# Estimates from a network trained on simulations for materials that may not exist

ML-DFT (r2SCAN) run on SmZn2CoPd7 [I4/mmm], (101) surface finished: surface energy = 1.55 J/m2
ML-r2SCAN+rVV10 run on NaAgSr4BiAsTe2 [Pmmn, orthorhombic], neutral Te vacancy, Te-rich chemical potentials finished: formation energy = 4.58 eV
ML-DFT (r2SCAN) run on Si(001)–PdTe interface, with Te segregation finished: interface energy = 0.49 J/m²
ML-HSE06 with spin–orbit coupling run on Si/AlAs0.75P0.25 on Al0.9375Ga0.0625As(001) (remark: this method failed a lab check) finished: hole barrier from the first layer into the second = 0.52 eV
ML-HSE06 with spin–orbit coupling run on interface of In0.8125Ga0.1875As with In0.8125Al0.1875As0.75P0.25 grown on InP(001) (remark: this method failed a lab check) finished: electron barrier from the first layer into the second = 0.34 eV
ML-r2SCAN+rVV10 run on stack of two InPS4 monolayers (remark: this method failed a lab check) finished: work of separation = 0.237 J/m²
ML-DFT (r2SCAN) run on L21 Co2FeSi finished: mean linear thermal expansion at 300 K = 7.9 ppm/K
ML-r2SCAN+rVV10 run on amorphous Y-Al-O-N (cation ratio Y:Al = 81:19, N/(N+O) = 0.44) (remark: a learned potential made the glass) finished: density = 4.79 g/cm³